Neural-network predictions for known or invented materials:

According to ML-r²SCAN with HSE06 band edges, the Ni4B3/GaN (000-1) contact (remark: this method failed a lab check) has a hole barrier of 2.56 eV.

At the ML-r²SCAN level, NiCu8Sb4 (I4/m) shows a colour CIELAB (L*) of 81.5.